Approximate values from a learned model for possibly hypothetical materials (not first-principles results):

formula	space group	theory	energy of cohesion [eV atom⁻¹]
Be4TiC3O12	P-1, No. 2	ML-DFT (r2SCAN)	6.08
BaCaGaF7	P2/c, No. 13	ML-DFT (r2SCAN)	5.05
CaSn3Te4	R3m	ML-r²SCAN+rVV10	3.47
C4Zn4In	I4/m, No. 87	ML-DFT (r2SCAN)	4.08
Zr3CoSe	Cmcm, No. 63	ML-DFT (r2SCAN)	5.61
ScMgPt4Ge2	P4/mmm	ML-DFT (r2SCAN)	5.28
Ce3Sc2Ti4Al7	Cmmm, No. 65	ML-DFT (r2SCAN)	4.37
Ir5PdGa4	P4/mmm, No. 123	ML-DFT (r2SCAN)	5.45